Estimates for ideal, clean interfaces

compound; functional; remark; ideal work of separation [J m-2]
I4/mmm Gd2BiO2(101) on P63/mmc PdTe(0001); surrogate r²SCAN+rVV10; -; 1.48
P63/mcm Y5Ge3(0001) on Fm-3m Au(100); surrogate r²SCAN+rVV10; -; 3.45
Ag(001) on Ti-ended Ti2AlC(0001) (211 MAX structure); surrogate r²SCAN+rVV10; this method has passed no lab check, and failed one on pairs that react; 3.36
Cu₂ZnSiTe₄(110) with a pentatitanium trisilicide (101̄0) overlayer; surrogate r²SCAN+rVV10; this method failed a lab check: work of separation; 2.4
potassium triselenide (100) with a RbDyO₂(101̄4) overlayer; surrogate r²SCAN+rVV10; -; 0.41
BiTi₈O₇(010) with a Co₂MnGe(100) overlayer; surrogate r²SCAN+rVV10; -; 2.95
sodium fluoride (100) with a scandium diboride (0001) overlayer; surrogate r²SCAN+rVV10; this method failed a lab check: work of separation; 0.42
Al₃Sc(111)/niobium carbide (110) (rock salt type); surrogate r²SCAN+rVV10; this method has passed no lab check, and failed one on pairs that react; 3.44
P21/c Co2Al9(101) on Fm-3m Cs2PtCl6(111); surrogate r²SCAN+rVV10; this method failed a lab check: work of separation; 0.84
scandium borate (101̄4) with a calcium oxide (100) overlayer; surrogate r²SCAN+rVV10; -; 0.69
AuZn(111) with a Co₂AlSi₂(0001) overlayer; surrogate r²SCAN+rVV10; -; 2.28
erbium(101̄0) with a Zr₃Al₃C₅(0001) overlayer; surrogate r²SCAN+rVV10; -; 3.09
germanium(110) with a monoclinic gallium oxide (100) overlayer; surrogate r²SCAN+rVV10; -; 0.37
LaRh₂(110) with a TaRu(101) overlayer; surrogate r²SCAN+rVV10; -; 4.1
P42/mnm MoO2(100) on Pm-3m Ti3AlC(100); surrogate r²SCAN+rVV10; -; 2.75
zirconium disilicide (021) with a ruthenium aluminide (100) overlayer; surrogate r²SCAN+rVV10; -; 5.66
YCu₅(112̄1) with a ruthenium diboride (001) overlayer; surrogate r²SCAN+rVV10; -; 3.96
ilmenite-type calcium stannate (101̄4) with a silver(110) overlayer; surrogate r²SCAN+rVV10; this method failed a lab check: work of separation; 1
TaNi₃(010) with a titanium monosilicide (110) overlayer; surrogate r²SCAN+rVV10; -; 4.42
zirconium monogermanide (010) with a fcc cobalt(100) overlayer; surrogate r²SCAN+rVV10; -; 3.57
Fm-3m Cu(110) on P63/m Ti3Se4(11-20); surrogate r²SCAN+rVV10; -; 1.13
Fm-3m RbI(110) on I-42d CuInSe2(101); surrogate r²SCAN+rVV10; -; 0.41
Fd-3m Si(111) on Fm-3m BaSe(100); surrogate r²SCAN+rVV10; -; 0.88
HfSiS(001) with a terbium arsenide (100) overlayer; surrogate r²SCAN+rVV10; -; 0.52